At the ML-r2SCAN meta-GGA level, TbCoGa₄Ge (space group #1) shows a C44 of 48.9 GPa.
At the ML-r2SCAN meta-GGA level, YbLu2Fe4Ni (space group Cmm2) shows a C44 of 37.9 GPa.
According to ML-r2SCAN meta-GGA, BaTi₁₂Ga₄PdRh₁₅ (space group #187) has a C44 of 41.1 GPa.
At the ML-r2SCAN meta-GGA level, La₄RuPd (space group #216) shows a C44 of 10.8 GPa.
At the ML-r2SCAN meta-GGA level, Eu₄Ag₂GaAl (space group #166) shows a C44 of 21.1 GPa.
According to ML-r2SCAN meta-GGA, FeGa₂ (space group #62) has a C44 of 65.6 GPa.
At the ML-r2SCAN+U level, SrLaCoO₄ (space group #8) shows a C44 of 77.8 GPa.
At the ML-r2SCAN meta-GGA level, Dy3Fe3Ag2Si (space group P-62m) shows a C44 of 43.1 GPa.
According to ML-r2SCAN meta-GGA, Sc₂IrGe₃ (space group #8) has a C44 of 43.9 GPa.
At the ML-r2SCAN+rVV10 level, In₃S₂Se₂ (space group #12) shows a C44 of 25.6 GPa.
At the ML-r2SCAN meta-GGA level, CrIr₃ (space group #148) shows a C44 of 192.5 GPa.
According to ML-r2SCAN meta-GGA, Ta₅NbTe₂S₂ (space group #4) has a C44 of 57.8 GPa.
At the ML-r2SCAN+U and HSE06 level, Cr5GaS8 (space group F-43m) shows a C44 of 51.8 GPa.
According to ML-r2SCAN meta-GGA, MgIr4Zn3 (space group R-3m) has a C44 of 82.9 GPa.
At the ML-r2SCAN+U level, Cr₃IrO₆ (space group #148) shows a C44 of 119.7 GPa.
At the ML-r2SCAN meta-GGA level, Hf4FeIr3 (space group P4/mmm) shows a C44 of 70.9 GPa.